Compound & Symmetry & Case & Method & Remark & Result \\
\hline
K$_{2}$Na$_{4}$W$_{6}$O$_{21}$ & #3 & - & ML-r2SCANh & - & static dielectric constant 12.2 \\
Sr4AuN2 & Cmcm, No. 63 & (221) surface plane & ML-r2SCAN+rVV10 & - & surface energy 0.64 J/m² \\
monolayer h-BN on Co(10-10) & - & - & ML-r2SCAN+rVV10 with HSE06 band edges & this method failed a lab check & electron barrier 2.43 eV \\
InSb/Zn0.3125Mg0.6875Te on InP0.8125Sb0.1875(001) & - & - & ML-HSE06 + SOC & this method failed a lab check & hole barrier from the first layer into the second 1.47 eV \\
Cu$_{3}$CdSn$_{4}$O$_{12}$ & #204 & - & ML-r2SCAN and HSE06 & - & static dielectric constant 20.8 \\
Li$_{6}$FCl$_{5}$ & #12 & - & ML-DFT (r2SCAN) & - & mean electron effective mass 0.53 electron masses \\
VY/a-ZrO$_{2}$ & - & - & ML-DFT (r2SCAN) & a learned potential made the glass; this method failed a lab check & effective work function 3.56 eV \\
SeGa2Ge2As2 & R-3m & - & ML-hybrid DFT (HSE06) & - & estimated band gap 0.63 eV \\